Machine-learning estimates, not calculations

We ran surrogate r2SCAN+rVV10 on cubic NaF (100) grown on monazite NdPO$_{4}$ (010) and found that its work of separation is 0.46 J/m². When bcc Na (110) grown on hexagonal Ta$_{3}$AlC$_{2}$ (0001) is calculated with surrogate r2SCAN+rVV10, the work of separation is 1.42 J/m². When cubic BeSe (111)A grown on rhombohedral Sb$_{2}$Te$_{3}$ (0001) is calculated with surrogate r2SCAN+rVV10, the work of separation is 0.3 J/m². When tetragonal YSi$_{2}$ (001) grown on cubic CdS (110) is calculated with surrogate r2SCAN+rVV10 (remark: this method failed a lab check: work of separation), the work of separation is 0.81 J/m².